Correction: the ML-estimated volume per atom of Ga7Au3Ce is 18.87 Å³ per atom.